Surrogate-model predictions for materials that may not exist (not first-principles results).

ML-r²SCAN gives the Al–Fe antisite pair in Al2Fe3Si (space group P63/mmc) (charge: 0) a total energy change on exchanging the positions of two nearby atoms of 1.16 eV.

ML-r²SCAN gives the Co–Ga antisite pair in Ga2CoTe4 (space group I-4) (charge: 0) a total energy change on exchanging the positions of two nearby atoms of 0.65 eV.

ML-r²SCAN predicts that the Ti–Sn antisite pair in SnTi3 (space group Pm-3n) (charge: 0) has a total energy change on exchanging the positions of two nearby atoms of 1.78 eV.

ML-r²SCAN gives the Cu–Al antisite pair in AlCu2 (space group I4/mmm) (charge: 0) a total energy change on exchanging the positions of two nearby atoms of 0.78 eV.

ML-r²SCAN gives the Nb–Ru antisite pair in Ru5Cu10NbZr4Na2 (space group R3) (charge: 0) a total energy change on exchanging the positions of two nearby atoms of 0.31 eV.

ML-r²SCAN gives the Ga–In antisite pair in GaIn2Nb6 (space group P31m) (charge: 0) a total energy change on exchanging the positions of two nearby atoms of -0.03 eV.

ML-r²SCAN gives the Ga–Ti antisite pair in Ga2Ti5C3 (space group R-3m) (charge: 0) a total energy change on exchanging the positions of two nearby atoms of 4.61 eV.

ML-r²SCAN predicts that the Ga–Ru antisite pair in Ga2Ru (space group Fddd) (charge: 0) has a total energy change on exchanging the positions of two nearby atoms of 3.75 eV.

ML-r²SCAN gives the Cd–K antisite pair in CdK2P2O7 (space group P21/c) (charge: 0) a total energy change on exchanging the positions of two nearby atoms of 1.57 eV.

ML-r2SCAN+rVV10 gives Bi and Sb on each other's sites in Bi3SbS6 (space group C2) (charge: 0) a total energy change on exchanging the positions of two nearby atoms of -0.12 eV.

ML-r²SCAN gives the C–N antisite pair in CN (space group P63mc) (charge: 0) a total energy change on exchanging the positions of two nearby atoms of 2.61 eV.

ML-r2SCAN+rVV10 gives the Ra–Y antisite pair in Y2RaS4 (space group Pnma) (charge: 0) a total energy change on exchanging the positions of two nearby atoms of 2.33 eV.

ML-r2SCAN+rVV10 gives the Pb–Sn antisite pair in Sn15PbS32 (space group R-3m) (charge: 0) a total energy change on exchanging the positions of two nearby atoms of 0.63 eV.

ML-r²SCAN gives the Pr–Os antisite pair in PrHf3B4MoOs4 (space group P4/mbm) (charge: 0) a total energy change on exchanging the positions of two nearby atoms of 5.85 eV.

ML-r²SCAN predicts that the Ru–La antisite pair in La9Ni9As12Ru3Rh2 (space group P-1) (charge: 0) has a total energy change on exchanging the positions of two nearby atoms of 3.85 eV.

ML-r²SCAN predicts that Rh and Si on each other's sites in Pt2RhSi3 (space group P63/mmc) (charge: 0) has a total energy change on exchanging the positions of two nearby atoms of 1.83 eV.

ML-r²SCAN predicts that the P–Ta antisite pair in TaLi4P3O12 (space group R3) (charge: 0) has a total energy change on exchanging the positions of two nearby atoms of 2.06 eV.

ML-r²SCAN predicts that the Sn–Si antisite pair in ordered Sn0.5Si0.5S2 (space group I-4) (charge: 0) has a total energy change on exchanging the positions of two nearby atoms of 0.77 eV.

ML-r²SCAN predicts that the Ga–Y antisite pair in GaY3O7 (space group P-1) (charge: 0) has a total energy change on exchanging the positions of two nearby atoms of 1.92 eV.

ML-r²SCAN gives Cu and Zn on each other's sites in La6Cu13Zn4 (space group Im-3m) (charge: 0) a total energy change on exchanging the positions of two nearby atoms of 0.25 eV.

ML-r²SCAN gives Al and Y on each other's sites in Y9Al12Ni3Pt (space group Cmcm) (charge: 0) a total energy change on exchanging the positions of two nearby atoms of 1.98 eV.

ML-r²SCAN gives the Pd–Sc antisite pair in InPd2Sc (space group Fm-3m) (charge: 0) a total energy change on exchanging the positions of two nearby atoms of 1.84 eV.

ML-r²SCAN predicts that the Cu–V antisite pair in Cu2V2O7 (copper divanadate) (space group Fdd2) (charge: 0) has a total energy change on exchanging the positions of two nearby atoms of 2.51 eV.

ML-r²SCAN gives Ag and Be on each other's sites in AgBe2AlSe4 (space group I-42m) (charge: 0) a total energy change on exchanging the positions of two nearby atoms of 0.32 eV.